Surrogate-model predictions

According to estimated r2SCAN+rVV10, the HoMg(100) (Pm-3m)/YNiBi(110) (F-43m) interface (remark: this method failed a lab check: work of separation) has an ideal work of separation of 2.09 J m⁻².
At the estimated r2SCAN+rVV10 level, P4/nmm Ta2Se(001) on Pnma NaMgF3(010) (remark: this method failed a lab check: work of separation) shows an ideal work of separation of 0.3 J m⁻².
According to estimated r2SCAN+rVV10, P63/mmc ScTe(10-13) on Fm-3m Al(100) has an ideal work of separation of 1.67 J m⁻².
According to estimated r2SCAN+rVV10, the TbMg(111) (Pm-3m)/V3S(110) (I-42m) interface has an ideal work of separation of 2.58 J m⁻².
According to estimated r2SCAN+rVV10, R-3m HgIn(10-14) on R3m NiS(11-20) has an ideal work of separation of 1.31 J m⁻².
At the estimated r2SCAN+rVV10 level, the Mg2Sn(110) (Fm-3m)/AgTcO4(112) (I41/a) interface shows an ideal work of separation of 1.72 J m⁻².
According to estimated r2SCAN+rVV10, Re(0001) in contact with Mo-terminated Mo3Si(110) (A15 structure) (remark: this method has passed no lab check, and failed one on pairs that react) has an ideal work of separation of 5.07 J m⁻².
According to estimated r2SCAN+rVV10, the MoC(10-10) (P-6m2)/Ba2ZnN2(101) (I4/mmm) interface (remark: this method failed a lab check: work of separation) has an ideal work of separation of 0.95 J m⁻².
According to estimated r2SCAN+rVV10, the YB6(111) (Pm-3m)/Ni3S2(01-12) (R32) interface has an ideal work of separation of 2.15 J m⁻².
At the estimated r2SCAN+rVV10 level, the Y2BiO2(001) (I4/mmm)/CaI2(0001) (P-3m1) interface (remark: this method failed a lab check: work of separation) shows an ideal work of separation of 0.26 J m⁻².
According to estimated r2SCAN+rVV10, the Si(100) (Fd-3m)/HgCdTe2(100) (P-4m2) [zincblende (110)] interface has an ideal work of separation of 1.32 J m⁻².
At the estimated r2SCAN+rVV10 level, the CuAu(001) (P4/mmm)/PrOI(001) (P4/nmm) interface (remark: this method failed a lab check: work of separation) shows an ideal work of separation of 0.54 J m⁻².